Within ML-DD-RSH-CAM, a vacancy on the P sublattice (VP) in tetragonal zinc diphosphide (P43212, no. 96) (remark: further charges may be stable) is found to have a transition level above valence band (0/-1) of 1.27 eV.